Surrogate-model predictions

surrogate r2SCAN+rVV10 gives Pmmn Ag3Sn(100) on P-3m1 CaO2H2(0001) (remark: this method failed a lab check: work of separation) a work of separation per unit area of 0.35 J/m^2.
surrogate r2SCAN+rVV10 predicts that the BaAg₂(011)/SrZnO₂(001) interface (remark: this method failed a lab check: work of separation) has a work of separation per unit area of 1.41 J/m^2.
surrogate r2SCAN+rVV10 gives Pm-3n Nb3Sn(111) on P63/mmc Zr2InN(0001) a work of separation per unit area of 3.46 J/m^2.
surrogate r2SCAN+rVV10 predicts that the Yb(111)/t-ZrO₂(101) interface (remark: this method failed a lab check: work of separation) has a work of separation per unit area of 1.52 J/m^2.